At the ML-r2SCAN+rVV10 with HSE06 band edges level, the XeF4 (11-1)/CuInO2 (01-12) interface shows a conduction offset (film less substrate) of 0.81 eV.